Estimated by a model fitted to DFT

ML-predicted DFT-HSE06 gives Mg on Hf's site next to interstitial Mn in monoclinic HfO2 [P21/c] an association energy for neutral pair from neutral constituents (energy released on pairing) of 5.5 eV.